Learned estimates of DFT results for materials that may not exist.

With ML-r2SCAN meta-GGA, we obtain for orthorhombic intermetallic Co3Pt2 [Fdd2, #43] (remark: without LO-TO splitting) a maximum zone-center phonon frequency (no LO-TO splitting) of 275 cm-1.
Calculations on Cd vacancy migration in tetragonal cadmium zirconium titanium oxide Cd4Zr3TiO12 [I4mm, #107] (ion charge: 2, path: the easiest) with ML-r2SCAN on a learned potential's paths yield an activation energy for migration of 1.76 eV.
Calculations on NaHfZnCuTe4 [C2/c] (at 300 K) with ML-r2SCAN meta-GGA yield a lattice thermal conductivity without isotope scattering of 0.72 W/m-K.
Calculations on tetragonal intermetallic PdPt2Ag [P4/mmm, #123] with ML-r2SCAN meta-GGA yield a ΔHf of -0.03 eV atom⁻¹.
With ML-r2SCAN+rVV10, we obtain for a film of MnBi(10-10) on GaAs(110) (remark: this method failed a lab check) an interface separation energy of 0.86 J m-2.
With ML-r2SCANh, we obtain for tetragonal magnesium iridium tantalum oxide MgIrTaO6 [P4_2nm, #102] an estimated bandgap energy of 1.33 eV.
With ML-r2SCAN meta-GGA, we obtain for amorphous SiO2/HfO2 with a mixed-oxide dipole layer (50% Ta, 50% W, 10.9×10¹⁴ cations/cm²) (remark: a learned potential made the glass; this method failed a lab check; the HfO2 is largely crystalline) a Vth shift of -0.231 V.
Calculations on amorphous Sb–Te–Se (26 at.% Sb, 15 at.% Te and 59 at.% Se) with ML-r2SCAN+D3 (remark: a learned potential made the glass) yield a ΔE_form of -0.07 eV atom⁻¹.
With ML-r2SCAN+rVV10, we obtain for amorphous TaHfBaNbOx (Ta:Hf:Ba:Nb = 52:19:17:12) (remark: a learned potential made the glass) a per-atom formation energy of -3.23 eV atom⁻¹.
With ML-r2SCAN meta-GGA, we obtain for amorphous MgSiAlOx (Mg:Si:Al = 58:34:8) (remark: a learned potential made the glass) a ΔE_form of -2.94 eV atom⁻¹.
With ML-r2SCAN+rVV10, we obtain for P42/mbc PdSe(100) on F-43m SiC(100), fit 2 (remark: this method failed a lab check) an interface separation energy of 3.13 J m-2.
With ML-r2SCAN meta-GGA, we obtain for Zr5Si2Te [I4/mcm] a ΔHf of -0.87 eV atom⁻¹.
Calculations on the (100) surface plane of tetragonal mercury beryllium sulfide HgBeS2 [I-42d, #122] (from the bulk band edges) with ML-HSE06 hybrid DFT yield an E_vac − E_VBM of 6.63 eV.
With ML-DD-RSH-CAM, we obtain for a Cl dopant on an O site in β-Bi2O3 (remark: further charges may be stable) a (1+/0) thermodynamic transition level above the valence band edge of 3.16 eV.
Calculations on hexagonal Ta4InC2As [P-6m2, #187] with ML-r2SCAN, quasi-harmonic to first order yield an average linear CTE at 300 K (r2SCAN) of 6.8 10⁻⁶/K.
With ML-r2SCAN meta-GGA, we obtain for hexagonal Ga8RhPbO13F5 [P6_3mc, #186] a static relative permittivity of 12.1.
Calculations on the (11-1) surface plane of monoclinic Ag2Al2PoSe3 [C2, #5] with ML-r2SCAN meta-GGA yield a surface energy of 0.34 J m-2.
With ML-r2SCAN meta-GGA, we obtain for the (130) surface plane of orthorhombic strontium tin nitride SrSnN2 [Pmc2_1, #26] an E_vac − E_VBM of 3.38 eV.
Calculations on the 3C-SiC(110)–Pd5B2 interface with ML-r2SCAN with HSE06 band edges (remark: this method failed a lab check) yield a Schottky barrier Φn of 0.55 eV.
Calculations on amorphous Si54Y40Mn6 oxide with an ML model of a learned potential yield a density of 3.56 g/cm³.
With ML-r2SCAN+rVV10 with HSE06 band edges, we obtain for ZnAl2O4(001) covered by TiAl(101) a Schottky barrier Φn of 1.87 eV.
With ML-r2SCAN+rVV10 with HSE06 band edges, we obtain for the AlSb(110)/GaAs(100) heterojunction a band offset VBM(AlSb) − VBM(GaAs) of 0.00 eV.
With ML-r2SCAN+rVV10 with HSE06 band edges, we obtain for I41/amd TiO2(101) on Fdd2 PdF4(110) a band offset VBM(TiO2) − VBM(PdF4) of 0.44 eV.
Calculations on largely disordered Be3W on amorphous HfO2 with 2 O/nm² between them with ML-r2SCAN meta-GGA (remark: a learned potential made the glass; this method failed a lab check) yield an effective work function (EWF) of 3.86 eV.
Calculations on orthorhombic intermetallic SrV2Sc5 [Pmmn, #59] with ML-HSE06 hybrid DFT yield an estimated bandgap energy of 0.00 eV.
Calculations on monoclinic Ge23PtC24 [Cm, #8] with ML-HSE06 hybrid DFT yield an estimated bandgap energy of 1.07 eV.
With ML-HSE06 hybrid DFT, we obtain for orthorhombic strontium niobium oxide SrNb2O6 [C222_1, #20] an estimated bandgap energy of 4.47 eV.
With ML-r2SCAN+rVV10 with HSE06 band edges, we obtain for Pt(001) on MgO(001) (rock salt structure) a Schottky barrier Φn of 4.21 eV.
Calculations on the Na_Se + Se_Na antisite pair in tetragonal sodium lithium selenide Na3LiSe2 [P-4m2, #115] (charge: 0) with ML-r2SCAN+rVV10 yield an antisite pair formation energy (nearby sites) of 4.47 eV.
Calculations on Li2Cr2[YO2(OH)]3(YO3) [P1] with ML-r2SCAN+U yield a ΔHf of -2.75 eV atom⁻¹.
With ML-r2SCAN meta-GGA, we obtain for the (100) surface of MnSnSb2O8 [Cmmm] a work function Φ of 5.84 eV.
Calculations on Li2O(111) covered by Rh(111) with ML-r2SCAN+rVV10 (remark: this method failed a lab check) yield a work of interfacial separation per unit area of 0.78 J m-2.